Task: estimate the ML-DFT (r2SCAN) result for CaGdCuAt₂S (No. 63).
Answer: average electron effective mass 1.06 m₀

Task: estimate the ML-r2SCAN+rVV10 result for C₂₂H₂₄Y₂O₁₆ (No. 2).
Answer: bulk elastic modulus 23.7 GPa

Q: What does ML-r2SCAN+rVV10 with HSE06 band edges give for indium(101) on top of alumina(112̄0) (corundum structure)?
A: The barrier height ΦBn is 2.76 eV.

Q: What does ML-hybrid DFT (HSE06) give for Ac₆PtN₄ (No. 63)?
A: The estimated Eg is 0.00 eV.

Task: estimate the ML-DD-RSH-CAM result for an oxygen interstitial in strontium sulfate (No. 62) (remark: further charges may be stable).
Answer: transition level ε(0/-) measured from the VBM 5.22 eV

Q: What does ML-DFT (r2SCAN) give for Ba₈Sb₃AsSe₂ (No. 5)?
A: The enthalpy of formation is -1.62 eV/atom.

Q: What does ML-hybrid DFT (HSE06) give for Zr3TiSb4O12N4 (P1) (remark: without LO-TO splitting)?
A: The highest-frequency Γ mode without LO–TO splitting is 918 1/cm.

Q: What does ML-hybrid DFT (HSE06) give for Mg4SiGe (P4/mmm)?
A: The estimated Eg is 0.44 eV.

Task: estimate the ML-DFT (r2SCAN) result for La₂MgCBi (No. 123).
Answer: electron-phonon resistivity at 300 K 54 μΩ cm

Q: What does ML-DFT (r2SCAN) give for Fe on AlGaN2(0001)?
A: The γ_int is 3.91 J/m².

Task: estimate the ML-HSE06+SOC result for In0.3125Al0.6875As0.3125Sb0.6875/InAs0.9375P0.0625 on InP(001) (remark: this method failed a lab check).
Answer: ΔEv (In₀.₃₁₂₅Al₀.₆₈₇₅As₀.₃₁₂₅Sb₀.₆₈₇₅ relative to InAs₀.₉₃₇₅P₀.₀₆₂₅) 0.35 eV

Q: What does ML-DFT (r2SCAN) give for Y₂Co₃GeBi₃ (No. 164)?
A: The shear modulus of elasticity is 32.1 GPa.

Task: estimate the ML-DFT (r2SCAN) result for a (001)-oriented surface of CuZn₄S₅ (No. 115).
Answer: electron work function 5.86 eV

Task: estimate the ML-DD-RSH-CAM result for a titanium substitutional on hafnium in hafnium oxide (No. 29) (remark: further charges may be stable).
Answer: transition level ε(+/0) measured from the VBM 1.12 eV

Task: estimate the ML-r2SCAN+rVV10 with HSE06 band edges result for Sm₂O₂Te(103) covered by SrZn₂P₂(101̄1) (remark: 4f levels left out).
Answer: ΔEv (SrZn₂P₂ relative to Sm₂O₂Te) 0.60 eV

Task: estimate the ML-DFT-PBEsol result for BaAc₂HfO₆ (No. 3).
Answer: ε(0) 29.1

Task: estimate the ML-DFT (r2SCAN) result for Sr₃SnOSe₄ (No. 26).
Answer: estimated Eg 1.98 eV

Q: What does ML-r2SCAN+rVV10 with HSE06 band edges give for xenon(111) covered by selenium(101̄0)?
A: The ΔEv (Se relative to Xe) is 2.76 eV.

Q: What does ML-DFT (r2SCAN) give for ErMgAu₂ (No. 225)?
A: The plasma energy ħω_p (r2SCAN) is 6.92 eV.

Task: estimate the ML-DFT (r2SCAN) result for NdPd₅Au₄ (No. 83).
Answer: electron-phonon resistivity at 300 K 11.8 μΩ cm

Task: estimate the ML-DFT (r2SCAN) result for CaCTeO₅ (No. 61).
Answer: enthalpy of formation -1.92 eV/atom

Q: What does ML-DFT (r2SCAN) give for AcHO (No. 166)?
A: The hole effective mass is 1.64 m₀.

Q: What does ML-r2SCAN with hybrid band edges give for the interface between Ge₀.₆Hf₀.₄O₁.₇₁N₀.₁₉ and 1L molybdenum diselenide (remark: a learned potential made the glass; this method failed a lab check)?
A: The ΔEc (Ge₀.₆Hf₀.₄O₁.₇₁N₀.₁₉ relative to MoSe₂) is 0.84 eV.

Task: estimate the ML-DFT (r2SCAN) result for LuCoGe (P-62m).
Answer: estimated Eg 0.00 eV